# Machine-learning estimates for materials that may not exist (not first-principles results)

amorphous germanium silicon oxide (Si/(Ge+Si) = 0.24) by ML-r2SCAN (remark: a learned potential made the glass) -> ε_s 5.10
ML PdSe₂/TiN(110) by ML-r²SCAN+rVV10 -> unrelaxed W_sep 2.72 J/m²
Ba2GaCN in P21/m by ML-r2SCAN -> shear modulus 19.3 GPa
RhGa/N-terminated diamond(001) Schottky junction by ML-r²SCAN with HSE06 band edges (remark: this method failed a lab check) -> Schottky barrier height for electrons 3.29 eV
a-Ga–Ge–Te–S (8 at.% Ga, 6 at.% Ge, 52 at.% Te and 34 at.% S) by ML-r²SCAN+D3 (remark: a learned potential made the glass) -> formation energy per atom (ΔE_f) -0.11 eV/atom
monoclinic In₂S₃ in C2/m, #12, In_S by ML-r²SCAN+rVV10 with HSE06 band edges (remark: further charges may be stable) -> transition level ε(0/−) measured from the VBM 1.78 eV
a-Ga–Si–Se (32 at.% Ga, 15 at.% Si and 53 at.% Se) by ML-r²SCAN+D3 (remark: a learned potential made the glass) -> formation energy per atom (ΔE_f) -0.45 eV/atom
cubic ScMnFeAl in F4̄3m, #216, neutral V_Al, Al-rich by ML-r2SCAN -> formation enthalpy 2.52 eV
tetragonal ScSiN₂ in P4/mmm, #123, (112) surface by ML-PBEsol -> WF 3.00 eV
tetragonal MgYZn in P4mm, #99, one magnesium and one zinc atom with their lattice sites swapped, charge: 0 by ML-r2SCAN -> site-exchange energy for two neighboring atoms 0.34 eV
Mg3Bi2O in Cmcm by ML-r2SCAN -> shear modulus 19.7 GPa
orthorhombic TlWO₄ in Cmmm, #65 by ML-r²SCAN+U (remark: without LO-TO splitting) -> top zone-centre optical mode 845 cm⁻¹